Surrogate-model predictions

ML-estimated r2SCAN gives Mo in interstitial configuration in the +2 charge state in GeO2 (P3121) (α-quartz) a kinetic barrier to long-range diffusion of 1.3 eV. ML-predicted HSE06 predicts that Re on Hf's site next to interstitial Cu in monoclinic HfO2 (P21/c) has a binding energy (positive if they attract) (Fermi level at mid-gap) of 0.21 eV. ML-HSE06 predicts that fluorine in place of one oxygen atom next to sulfur substituting for oxygen in alpha-quartz SiO2 has a binding energy (positive if they attract) (Fermi level at the conduction band's bottom) of 0.72 eV. ML-predicted HSE06 gives substitutional boron on the tungsten sublattice next to nitrogen in place of one sulfur atom in bulk 2H-WS2 (remark: shallow levels aren't counted) a -2/-3 thermodynamic level (from VBM) of 1.18 eV. ML-HSE06 gives Ru migration by the interstitial mechanism in SiC (F-43m) (3C, charge +4) an activation energy for migration of 3.57 eV. ML-HSE06 predicts that the Cl_As-V_As pair in zinc-blende GaAs (remark: shallow levels aren't counted) has a E(+1/0) − E_VBM of 1.14 eV. surrogate HSE06 predicts that the C_Zn-C_Zn complex in zinc-blende ZnS has an equilibrium binding energy at the valence band's top of -0.58 eV. ML-HSE06 gives Ag on Hf's site next to C on Si's site in hafnon, HfSiO4 a binding energy (positive if they attract) (Ag_Hf(0) + C_Si(+1) → Ag_Hf–C_Si(+1)) of 1.07 eV.